These calculated values have been blurred a little, so none is exact.

Density functional theory with approximate LDA (VASP, on a learned potential's structure, mesh ang: 32) puts the segregation energy normalised per defect for a (101̄1) boundary between ruthenium grains with interstitial nitrogen impurities in cavities 2 and 3 at -0.64 eV.
Within the approximate r2SCAN (VASP, on a learned potential's structure, mesh ang: 27) approximation, the segregation energy normalised per defect for a Σ5 (100) twist grain boundary in Cu with a vacancy at the loose site takes the value about -0.89 eV.
Next is a Σ3(111) twin boundary in iridium with hydrogen atoms occupying interstitial positions 2 and 3 in a 2-fold supercell, where approximate r2SCAN (Ansatz, relaxing) puts the segregation energy normalised per defect at about -0.07 eV.
The table lists the approximate r²SCAN segregation energy normalised per defect for a Σ27(115) rhodium grain boundary with oxygen occupying interstice 1 as about -1.18 eV.
Turning to the B-segregated Σ5(310) boundary in Rh (interstitial position 1), the approximate r²SCAN segregation energy normalised per defect amounts to -0.86 eV.
Based on approximate r2SCAN (Ansatz, relaxing), the segregation energy normalised per defect for a Σ27(115) grain boundary in Cu, second form, with C in hole 1 and S for its roomy atom and its tight atom taken out is estimated at -0.59 eV.
Estimated segregation energy normalised per defect for a (202̄1) grain boundary in Ru with O at interstitial site 1, H at interstitial site 3 and substitutional Cl at the expanded site (approximate r2SCAN (Ansatz, relaxing)): about -1.29 eV.
Result for the Mo Σ27(552) GB (structure 2) with both interstitial C (site 2) and substitutional C (expanded site), approximate r²SCAN level, segregation energy normalised per defect: -1.1 eV.
For a system consisting of a Σ11(113) grain boundary in Rh with P in hole 1, the approximate HSE06 (Ansatz, on a learned potential's structure, coarse mesh) segregation energy normalised per defect is about -0.70 eV.
